{"formula": "Na2YIO6", "sg": "P21/c", "xc": "ML-HSE06 hybrid DFT", "predicted band gap [eV]": 4.70}
{"formula": "rhombohedral ordered Sn3Sb1.5As0.5", "sg": "R3m, no. 160", "xc": "ML-HSE06+D3", "predicted band gap [eV]": 0.00}
{"formula": "orthorhombic MgH4Se2I2", "sg": "Cmm2, no. 35", "xc": "ML-HSE06 hybrid DFT", "predicted band gap [eV]": 4.27}
{"formula": "monoclinic ordered Hf0.5Zr0.5Br4", "sg": "P2, no. 3", "xc": "ML-HSE06 hybrid DFT", "predicted band gap [eV]": 3.75}
{"formula": "monoclinic CsRbLi2TiSe4", "sg": "C2/c, no. 15", "xc": "ML-HSE06 hybrid DFT", "predicted band gap [eV]": 2.80}
{"formula": "Al7Co3Ni21H9", "sg": "F-43m", "xc": "ML-HSE06 hybrid DFT", "predicted band gap [eV]": 0.00}
{"formula": "triclinic Sr2Be2FePdN2", "sg": "P1, no. 1", "xc": "ML-HSE06 hybrid DFT", "predicted band gap [eV]": 0.05}
{"formula": "anti-PbCl2-type dicesium selenide", "xc": "ML-HSE06 hybrid DFT", "predicted band gap [eV]": 2.89}